Q: What does ML-DFT-r2SCAN give for the (100) surface of Ce2NHCl2 [Ibam]?
A: The ionization energy is 3.73 eV.

Q: What does ML-r²SCAN+rVV10 give for a-Al₂O₃-BaO (molar ratio 57.5:42.5) (remark: a learned potential made the glass)?
A: The Young's modulus is 81 GPa.

Q: What does ML-DFT-r2SCAN give for YTaO₄ (yttrium orthotantalate) [I4₁/a, no. 88]?
A: The static εr is 19.4.

Task: estimate the ML-r²SCAN+rVV10 result for the (0001) surface of NaSc2S3 [P-3m1].
Answer: work function Φ 1.63 eV

Task: estimate the ML-DFT-r2SCAN result for Hg5Au2O8 [I4/mmm].
Answer: effective mass of electrons 0.44 m₀

Q: What does ML-DFT-r2SCAN give for NaAg3Hg2Ge2S8 [P21] (at 300 K)?
A: The κ_lat without phonon-isotope scattering is 0.317 W/(m·K).

Q: What does ML-r²SCAN+rVV10 with HSE06 band edges give for lutetium-site zirconium in LuTlTe₂ [R3̄m, no. 166] (remark: further charges may be stable)?
A: The (+/0) defect level above the top of the valence band is 0.24 eV.

Task: estimate the ML-DFT-r2SCAN result for amorphous Sn52W24Ga24 oxide (remark: a learned potential made the glass).
Answer: static relative permittivity εr 13.0

Q: What does ML-DFT-r2SCAN give for Co₃As₄Au₉ [Pbca, no. 61]?
A: The estimated bandgap is 0.00 eV.

Task: estimate the ML-r²SCAN+rVV10 result for a-Pb₀.₇₃Ti₀.₂₇O₁.₀₇N₀.₁₃ (remark: a learned potential made the glass).
Answer: E_form -1.88 eV per atom

Task: estimate the ML-r²SCAN+rVV10 result for a (202̄3) slab of Gd₂CS [P6₃/mmc, no. 194].
Answer: ionization energy 3.51 eV

Q: What does ML-r²SCANh give for Be2SiSe4 [Pnma]?
A: The formation enthalpy is -0.73 eV per atom.

Task: estimate the ML-r²SCAN+U and HSE06 result for CrAl₃Zn₂O₈ [R3̄m, no. 166].
Answer: static εr 8.7

Task: estimate the ML model of the study of a defect (r²SCAN, against HSE06's band edges) result for sulfur-site nitrogen in ZnMg₂S₃ [Cc, no. 9] (remark: further charges may be stable).
Answer: ΔHf of the defect at EF = E_VBM + Eg/2 in its most favorable growth limit 1.79 eV

Q: What does ML-r²SCAN+rVV10 give for TlHg3TiNb3O14 [R-3m]?
A: The K0 is 178 GPa.

Q: What does ML-DFT-r2SCAN give for Ga₃Ca₄Ge [Pmm2, no. 25]?
A: The formation enthalpy is -0.60 eV per atom.

Q: What does ML-r²SCAN+U give for FeZnPtLaO₆ [Pc, no. 7]?
A: The effective mass of electrons is 6.5 m₀.

Q: What does ML-DFT-r2SCAN give for Na4AuTl [Fmmm]?
A: The formation enthalpy is -0.20 eV per atom.

Q: What does ML-DFT-r2SCAN give for a (112̄0) slab of AlTlSiO₄ [R3c, no. 161] (from the bulk band edges)?
A: The ionization energy is 7.59 eV.

Task: estimate the ML-r²SCAN+rVV10 with HSE06 band edges result for a ZrSi₂(021) contact to InSe(0001) [P6̄m2] (remark: this method failed a lab check).
Answer: electron Schottky barrier 0.12 eV

Q: What does an ML model of a dielectric-dependent hybrid with spin–orbit coupling give for the β-Ga₂O₃/β-(AlₓGa₁₋ₓ)₂O₃ (x = 0.75) heterojunction, pseudomorphic on β-Al₀.₂₅In₀.₂₅Ga₁.₅O₃(001) (remark: this method failed a lab check)?
A: The valence-band edge of β-Ga₂O₃ above that of β-Al₁.₅Ga₀.₅O₃ is 0.28 eV.

Q: What does ML-DFT-r2SCAN give for a (213̄1) slab of Mg₂Zr [P6/mmm, no. 191]?
A: The work function Φ is 3.70 eV.

Task: estimate the ML-r²SCAN+rVV10 with HSE06 band edges result for a TiN(110) contact to ML phosphorene (remark: this method failed a lab check).
Answer: electron Schottky barrier 0.42 eV

Q: What does ML-DFT-r2SCAN give for a (001) slab of Cu₂Pd₃Te₂ [Pmmn, no. 59]?
A: The work function Φ is 4.61 eV.